Estimated by a model fitted to DFT

orthorhombic YSi(001)/tetragonal HfH2(101) interface
functional: estimated r²SCAN+rVV10
work of separation: 1.73 J/m²

cubic Ac(111)/SiO2(110) [I-42d] interface
functional: estimated r²SCAN+rVV10
remark: this method failed a lab check: work of separation
work of separation: 2.49 J/m²

cubic Al(100)/cubic ZrW2(111) interface
functional: estimated r²SCAN+rVV10
work of separation: 4.74 J/m²

cubic KCl(100)/cubic InAs(100) interface
functional: estimated r²SCAN+rVV10
work of separation: 0.35 J/m²

hexagonal Y5Si3(10-10)/tetragonal CuInS2(103) interface
functional: estimated r²SCAN+rVV10
remark: this method failed a lab check: work of separation
work of separation: 2.81 J/m²

B-terminated ScB2(11−21) covered by Au(001)
functional: estimated r²SCAN+rVV10
remark: this method has passed no lab check, and failed one on pairs that react
work of separation: 2.79 J/m²

LiYF4(112) covered by Ag(001)
functional: estimated r²SCAN+rVV10
remark: this method failed a lab check: a work of adhesion's change between two substrates
work of separation: 0.38 J/m²

monoclinic Sr2B2O5(101)/orthorhombic ZrO2(100) interface
functional: estimated r²SCAN+rVV10
work of separation: 1.02 J/m²

hexagonal Nb2AlC(0001)/orthorhombic CsS(011) interface
functional: estimated r²SCAN+rVV10
remark: this method failed a lab check: work of separation
work of separation: 2.18 J/m²

hexagonal WN(10-12)/orthorhombic Sr2PdO3(001) interface
functional: estimated r²SCAN+rVV10
remark: this method failed a lab check: work of separation
work of separation: 2.18 J/m²

orthorhombic HfSi(110)/rhombohedral TlErS2(0001) interface
functional: estimated r²SCAN+rVV10
remark: this method failed a lab check: work of separation
work of separation: 0.76 J/m²

tetragonal V8N(110)/hexagonal TaS2(0001) interface
functional: estimated r²SCAN+rVV10
work of separation: 2.94 J/m²